Neural-network predictions (not first-principles results).

ML-r2SCAN+rVV10 predicts that Bi4 Mg1 S7 (P-3m1) has a conduction-band effective mass of 0.31 mₑ.
ML-r2SCAN predicts that a Dy/InAs (001) Schottky junction has an interfacial energy γ of -3.29 J/m².
ML-r2SCAN+rVV10 predicts that Al1 As8 In7 (P213) has a formation enthalpy of -0.35 eV per atom.
ML-r2SCAN+D3 gives amorphous Ge8Ga8S84 (remark: a learned potential made the glass) an estimated gap without tail states of 1.99 eV.
ML-RPBE predicts that a (10-13)-oriented Nb1 Pd3 surface (P63/mmc) has a ΔE_ads(CO) at the RPBE level of -1.21 eV.
ML-HSE06 gives Cs2 La1 Np3 O12 (C2/m) an estimated electronic band gap of 2.67 eV.
ML-r2SCAN predicts that MgYAu4 (Cmmm) has a G-modulus of 31.4 GPa.
ML-r2SCAN gives a (0 1 0)-oriented Ag1 Li1 Se3 Sr1 surface (Cc) a specific surface energy of 0.39 J/m².
ML-r2SCAN predicts that a (1 0 1)-oriented Mo1 O5 Si1 surface (P4/mnc) has an ionisation energy of 8.22 eV.
ML-r2SCAN+rVV10 gives monolayer GaTe/NiTe2 a work of adhesion W_adh for rigid separation of 0.25 J/m².
ML-r2SCAN+rVV10 with HSE06 band edges gives Ru (0001) on top of 4H-type SiC (11−20) an n-type barrier height of 1.61 eV.
ML-r2SCAN with HSE06 band edges gives a Nb5Si3/InGaP2 (001) Schottky junction (remark: this method failed a lab check) an n-type barrier height of 0.78 eV.